Approximate values from a learned model for materials that may not exist (not first-principles results):

monoclinic Ag₂InAlTe₄ (silver indium aluminum telluride) (space group #7); ML-DFT-r2SCAN; stiffness matrix element C13: 32 GPa
Zr4AuZn (space group P4/mmm); ML-DFT-r2SCAN; stiffness matrix element C13: 103 GPa
KLiCdO2 (space group C2/m); ML-DFT-r2SCAN; stiffness matrix element C13: 37 GPa
orthorhombic GaB₄Sb₅ (space group #36); ML-r2SCAN+rVV10 and r2SCAN; stiffness matrix element C13: 40 GPa
tetragonal Rh-Pd-Cu compound RhPd₆Cu (space group #123); ML-DFT-r2SCAN; stiffness matrix element C13: 157 GPa
rhombohedral Ba-Sr-Zn-Ga compound Ba₂SrZn₂Ga₂ (space group #166); ML-r2SCAN+rVV10; stiffness matrix element C13: 9 GPa
hexagonal La₂Al₃Ge (lanthanum aluminum germanide) (space group #187); ML-DFT-r2SCAN; stiffness matrix element C13: 37 GPa
trigonal CuGeSe₃ (space group #162); ML-r2SCAN+rVV10; stiffness matrix element C13: 14 GPa
tetragonal BiAlSbO₆ (space group #123); ML-DFT-r2SCAN; stiffness matrix element C13: 130 GPa
La6Al2Ni2Sn11 (space group Ama2); ML-DFT-r2SCAN; stiffness matrix element C13: 41 GPa
orthorhombic Mn-Ga-Mo-Pt compound Mn₃Ga₂₂Mo₃Pt₂ (space group #65); ML-DFT-r2SCAN; stiffness matrix element C13: 66 GPa
monoclinic Nb-Ni-Al compound NbNi₄Al (space group #12); ML-DFT-r2SCAN; stiffness matrix element C13: 134 GPa